We used a machine-learned model to estimate what the named method would give for every value below; these are not calculations or measurements. Some random noise has been added.

According to ML-predicted r2SCAN, the interface segregation energy for one Sb atom in place of a host Si atom in the interfacial region of Zr2Si/Si(111) (remark: an idealized interface) equals -0.8 eV.
Estimated interfacial dopant segregation energy for an interface between Pd5B2 (relaxed from COD 1525620) and Ge(001) containing one Sc atom in an interstitial position (remark: an idealized interface) (ML-predicted r2SCAN): -2.9 eV.
Within ML-predicted r2SCAN, the solute segregation energy (energy with the dopant at its preferred interface site less that with it in the semiconductor) for the Rh/Ge(001) heterointerface hosting one W atom in an interstitial position (remark: an idealized interface) comes to -3.2 eV.
For a system consisting of the Zr_i defect at the boundary between Si(110) and a film of Zr5Te4 (remark: an idealized interface), the ML-predicted r2SCAN segregation energy per atom (most stable interface position minus a position inside the semiconductor) is about -3.22 eV.
In the ML-predicted r2SCAN description of the Zn interstitial in the interfacial region of CaSi/Ge(001) (remark: an idealized interface), the segregation energy (negative when the best interface site is more stable than a site inside the semiconductor) is about -2.4 eV.
System: the ZrSi2/SiGe(110) heterointerface hosting N on the Si sublattice (remark: an idealized interface); functional: ML-predicted r2SCAN; segregation energy (final minus initial energy as the dopant leaves the semiconductor interior for the best interface site): -2.7 eV.
If ML-predicted r2SCAN is used for a single Zn interstitial at the interface that Ge(001) forms with ScRu (remark: an idealized interface), the resulting segregation energy (final minus initial energy as the dopant leaves the semiconductor interior for the best interface site) is -2.37 eV.
Result for Si substituting for Ge at the interface of Ti3Rh5 (relaxed from COD 1523696) on Ge(001) (remark: an idealized interface), ML-predicted r2SCAN level, segregation energy (energy change on moving the dopant from inside the semiconductor to its most stable interface site): -0.1 eV.
Applied to substitutional Mg on the Si site located at the SiGe(001)/AuGa boundary (remark: an idealized interface), ML-predicted r2SCAN gives the dopant segregation energy (best interface site relative to the semiconductor interior, negative if the interface is preferred) as -2.1 eV.
